compound	symmetry	method	K0 [GPa]
tetragonal Ba4ZnIn3	P4/mmm, No. 123	ML-r2SCAN	24
hexagonal ErCuSi	P63/mmc, No. 194	ML-r2SCAN	106